According to ML-DFT (r2SCAN), SrAl2Si2O8 in P-62m (remark: without LO-TO splitting) has a maximum zone-center phonon frequency (no LO-TO splitting) of 1154 cm-1.